Estimates for ideal, clean interfaces

| crystal | method | work of interfacial separation [J/m2] |
|---|---|---|
| orthorhombic YGe3(010)/orthorhombic SrNbO3(010) junction | ML-predicted r2SCAN+rVV10 | 2.98 |
| rhombohedral Bi4Se3(0001)/hexagonal Nb3Te4(10-10) junction | ML-predicted r2SCAN+rVV10 | 0.8 |